These calculated values have been blurred a little, so none is exact

approximate r2SCAN run on GaP (F-43m), beryllium–vacancy pair moving on the gallium sublattice, zinc-blende, q=-4 (remark: The guest and the vacancy have formal charges of one sign, so they may repel, and be kept together only by the definition) finished: 3D migration barrier = 2.16 eV
approximate r2SCAN run on Y3Al5O12 (Ia-3d), interstitial tantalum diffusion, garnet, q=+5 (remark: In r2SCAN a form with the displaced host atom further from the guest, or the host further rearranged, lies up to 0.5 eV below the lowest compact form) finished: 3D migration barrier = 1.9 eV
approximate HSE06 run on Ge (Fd-3m), interstitial molybdenum diffusion, diamond-cubic, q=0 (remark: At the highest saddle the closed shell isn't the lowest electronic state; If the spin changes on the way, to 2 unpaired electrons, the barrier in r2SCAN in the smaller cell could be as low as 0.80 eV; If the spin changes on the way, to 4 unpaired electrons, the barrier in r2SCAN could be as low as 0.80 eV; If the spin changes on the way, to 4 unpaired electrons, the barrier in HSE06 could be as low as 0.87 eV) finished: 3D migration barrier = 1.24 eV
approximate r2SCAN run on HfO2 (P2_1/c), interstitial nickel diffusion, monoclinic, q=+2 (remark: At the highest saddle the closed shell isn't the lowest electronic state; If the spin changes on the way, to 2 unpaired electrons, the barrier in r2SCAN could be as low as 3.27 eV; If the spin changes on the way, to 2 unpaired electrons, the barrier in HSE06 could be as low as 3.10 eV) finished: migration energy barrier Em parallel to the (1 0 0) plane = 3.23 eV